a-Si₀.₆Al₀.₂₈B₀.₁₂O₁.₆₄N₀.₁ by ML-r²SCAN with HSE06's shift (remark: a learned potential made the glass; this method failed a lab check) → refractive index at 633 nm 1.534
amorphous Si65Ga35 oxide by ML-r²SCAN with HSE06's shift (remark: a learned potential made the glass; this method failed a lab check) → refractive index at 633 nm 1.563
a-ZrO₂–HfO₂–TeO₂ (49 mol% ZrO₂, 42 mol% HfO₂, 9 mol% TeO₂) by ML-r²SCAN with HSE06's shift (remark: a learned potential made the glass; this method failed a lab check) → refractive index at 633 nm 2.148
amorphous Ni95La5 oxynitride with 21% N by ML-r²SCAN with HSE06's shift (remark: a learned potential made the glass; this method failed a lab check) → refractive index at 633 nm 2.162
amorphous Mo49Si29Ta14Hf8 oxide by ML-r²SCAN with HSE06's shift (remark: a learned potential made the glass; this method failed a lab check) → refractive index at 633 nm 1.842
amorphous Al43Sc42W15 oxide by ML-r²SCAN with HSE06's shift (remark: a learned potential made the glass; this method failed a lab check) → refractive index at 633 nm 1.936
a-HfO₂–SnO₂–ZnO–Ga₂O₃ (37 mol% HfO₂, 33.7 mol% SnO₂, 20.7 mol% ZnO, 8.7 mol% Ga₂O₃) by ML-r²SCAN with HSE06's shift (remark: a learned potential made the glass; this method failed a lab check) → refractive index at 633 nm 2.027
a-MgO–SnO₂–ZnO (40 mol% MgO, 33 mol% SnO₂, 27 mol% ZnO) by ML-r²SCAN with HSE06's shift (remark: a learned potential made the glass; this method failed a lab check) → refractive index at 633 nm 1.937